Machine-learning estimates, not calculations

| crystal | functional | remark | W_sep [J m-2] |
|---|---|---|---|
| ThSe (100) (Fm3̄m) on Mg₂NF (001) (I4₁/amd) | ML-estimated r²SCAN+rVV10 | this method failed a lab check: work of separation | 1.47 |